Estimates, from a fitted model

Columns: ML-estimated band gap [electronvolts]; ML-estimated volume modulus [GPa]
Na2SrNiP2S8 2.11, 29.6
B0.999Eu0.001N 6.06, 369
Mg3Sb1.39Bi0.61 0.33, 40.5
Rb2PdSe2 1.52, 31.1
Y3BTeO9 (P63, no. 173) 4.24, 143
MnRuSe4 0.86, 81
Tl2MgI4 2.88, 14.1
HgSe0.05S0.95 1.25, 48.9
SrTm2ZnO5 (Pnma) 4.80, 138
Sr3SbAs 1.18, 36.0
ZnH3C6SiN7 6.29, 20.8
LiScCr2O8 2.46, 79
CsBr0.4I0.6 6.15, 13.8
GeH3O3 5.64, 23.7
LuScTe3 0.57, 41.5
Ge0.4Sn0.6S 1.32, 38.4